Within ML-HSE06+SOC, the In₀.₈₁₂₅Ga₀.₁₈₇₅As₀.₁₈₇₅P₀.₈₁₂₅/In₀.₅Ga₀.₅As₀.₅₆₂₅P₀.₄₃₇₅ heterojunction, (001) orientation, at the in-plane lattice constant of GaSb (remark: this method failed a lab check) is found to have a valence-band edge of In₀.₈₁₂₅Ga₀.₁₈₇₅As₀.₁₈₇₅P₀.₈₁₂₅ above that of In₀.₅Ga₀.₅As₀.₅₆₂₅P₀.₄₃₇₅ of -0.2 eV.

Within ML-r2SCAN+rVV10, BaNiSi₂ in Pmmn is found to have a B0 of 71 GPa.

Within ML-r²SCAN, the (001) surface of Ba4AsOTe in Cmcm is found to have a WF of 2.3 eV.

Within ML-HSE06+SOC, the In₀.₀₆₂₅Al₀.₈₇₅Ga₀.₀₆₂₅As/GaAs heterojunction, (110) orientation, at the in-plane lattice constant of GaAs (remark: this method failed a lab check) is found to have a valence-band edge of In₀.₀₆₂₅Al₀.₈₇₅Ga₀.₀₆₂₅As above that of GaAs of -0.5 eV.

Within ML-r²SCAN, NaSc(SO4)2 in C2/m is found to have a static k value of 8.

Fm-3m KH(110) on Pnnm PtO2(010) was studied in ML-r2SCAN+rVV10 (remark: this method failed a lab check), where its work of separation equals 2.1 J/m2.

Within ML-r²SCAN, Zr3Ag2Al in P4/mmm is found to have an enthalpy of formation of -0.2 eV per atom.

Within ML-DD-RSH-CAM with spin-orbit coupling, Mg₂Cd₇Cu₇S₈O₈ in P1̄ is found to have an estimated electronic band gap of 1.5 eV.

Within ML-r²SCAN, the AlIn₂Ga₃As₆ (102̄) surface in P1 (from the bulk band edges) is found to have a valence band maximum below the vacuum level of 5.1 eV.

non-crystalline Si₀.₅₃La₀.₂₃Zr₀.₁₈Ge₀.₀₆O₁.₈₉ was studied in ML-r2SCAN with HSE06's shift (remark: a learned potential made the glass; this method failed a lab check), where its estimated band gap energy by the Tauc method equals 5.9 eV.

Within an ML model of a dielectric-dependent hybrid+SOC, the LaₓBi₁₋ₓScO₃ (x = 0.5)/La₀.₅Y₀.₅Al₀.₂₅Sc₀.₇₅O₃ heterojunction, (001) orientation, at the in-plane lattice constant of PbHfO₃ (remark: this method failed a lab check) is found to have a valence-band edge of La₀.₅Bi₀.₅ScO₃ above that of La₀.₅Y₀.₅Al₀.₂₅Sc₀.₇₅O₃ of 0.6 eV.

Within ML-r2SCAN+rVV10 with HSE06 band edges, the ThO₂ (111)/Au (111) interface is found to have an n-type barrier height of 3.4 eV.